Surrogate-model predictions

At the estimated HSE06 level, Ti_C with a neighbouring V_C, q = -2 in SiC (4H) shows a migration barrier of 4.24 eV.
At the estimated HSE06 level, N substituting for O next to a Cr atom at an interstitial site in monoclinic HfO2 shows a charge-conserving binding energy for N_O(-1) + Cr_i(+2) → N_O–Cr_i(+1) of 1.29 eV.
According to ML-estimated HSE06, the C_i defect immediately neighbouring Ca occupying one Al site in α-Al2O3 (remark: shallow levels aren't counted) has a -2/-3 ionization level above the VBM of 5.96 eV.